crystal  functional  remark  work of separation [J/m2]
MgB-terminated MgB2 (10−14) (aluminium diboride type)/Zr (0001) interface  ML-r2SCAN+rVV10  this method failed a lab check  3.31
NiSi (011) (MnP type)/RuAl (110) interface  ML-r2SCAN+rVV10  this method failed a lab check  3.64
BaO (110) (rock salt type)/Ba (110) interface  ML-r2SCAN+rVV10  this method failed a lab check  1.04
Pt3Sn(111) on YPO4(100) (zircon structure)  ML-r2SCAN+rVV10  this method failed a lab check  0.74
TiN (110) (rock salt type)/Rh (001) interface  ML-r2SCAN+rVV10  this method failed a lab check  4.13
Mo2C (111) (ζ-Fe2N type)/Y (0001) interface  ML-r2SCAN+rVV10  this method failed a lab check  3.46
MgAl2O4 (001) (spinel type)/Cr (110) interface  ML-r2SCAN+rVV10  this method failed a lab check  1.08
Sc-terminated ScB2 (0001) (aluminium diboride type)/AgMg (110) interface  ML-r2SCAN+rVV10  this method failed a lab check  2.40
Na(110) on Al-ended Nb2AlC(0001) (211 MAX structure)  ML-r2SCAN+rVV10  this method failed a lab check  1.17
CdF2 (110) (fluorite type)/Cu (001) interface  ML-r2SCAN+rVV10  this method failed a lab check  1.15
Ni(001) on B-ended W2B(001) (CuAl2 structure)  ML-r2SCAN+rVV10  this method failed a lab check  4.94
B-terminated NbB2 (0001) (aluminium diboride type)/Ta (110) interface  ML-r2SCAN+rVV10  this method failed a lab check  6.06
WSi-terminated W5Si3 (110) (W5Si3 type)/Pt (001) interface  ML-r2SCAN+rVV10  this method failed a lab check  5.50
CuZn(110) on SrMoO3(110) (cubic perovskite structure)  ML-r2SCAN+rVV10  this method failed a lab check  1.38
VB (111) (CrB type)/Hf (0001) interface  ML-r2SCAN+rVV10  this method failed a lab check  4.75
Ca-terminated CaSnO3 (010) (orthorhombic perovskite type)/Tl (0001) interface  ML-r2SCAN+rVV10  this method failed a lab check  0.57
Ta-terminated Ta2N (10−11) (ε-Fe2N type)/W (110) interface  ML-r2SCAN+rVV10  this method failed a lab check  5.20
ZnGa2O4 (001) (spinel type)/Au (111) interface  ML-r2SCAN+rVV10  this method failed a lab check  0.92
La-terminated La2SiO5 (010) (X1 oxyorthosilicate type)/Re (0001) interface  ML-r2SCAN+rVV10  this method failed a lab check  1.20
TaSi2 (0001) (C40 type)/V (110) interface  ML-r2SCAN+rVV10  this method failed a lab check  5.22
Si-terminated RuSi (111) (caesium chloride type)/CoAl (110) interface  ML-r2SCAN+rVV10  this method failed a lab check  3.28
Pt2Si (112) (ThH2 type)/Rh (001) interface  ML-r2SCAN+rVV10  this method failed a lab check  4.08
Zr-terminated Zr2SnC (0001) (211 MAX type)/Sr (001) interface  ML-r2SCAN+rVV10  this method failed a lab check  1.69
Au(111) on TiSi2(111) (C49 structure)  ML-r2SCAN+rVV10  this method failed a lab check  2.15
NiGe (011) (MnP type)/Cu (111) interface  ML-r2SCAN+rVV10  this method failed a lab check  2.51
Nb2O5 (110) (B-type pentoxide type)/CuAu (101) interface  ML-r2SCAN+rVV10  this method failed a lab check  0.82
Zr-terminated CaZrO3 (010) (orthorhombic perovskite type)/K (110) interface  ML-r2SCAN+rVV10  this method failed a lab check  0.59
ZrO2 (101) (tetragonal zirconia structure)/Al3Sc (111) interface  ML-r2SCAN+rVV10  this method failed a lab check  1.21
Al-terminated Ti2AlC (0001) (211 MAX type)/Os (0001) interface  ML-r2SCAN+rVV10  this method failed a lab check  4.66
Tl(0001) on Ta3N5(011) (pseudobrookite structure)  ML-r2SCAN+rVV10  this method failed a lab check  0.68
Ta2Si (112) (CuAl2 type)/CuZn (110) interface  ML-r2SCAN+rVV10  this method failed a lab check  3.34
WO3 (001) (monoclinic tungsten trioxide type)/Sb (0001) interface  ML-r2SCAN+rVV10  this method failed a lab check  0.39